Neural-network predictions

When the (001) surface of monoclinic Sc12Ge4As3N (C2, monoclinic) is calculated with ML-r²SCAN, the work function Φ is 3.04 eV.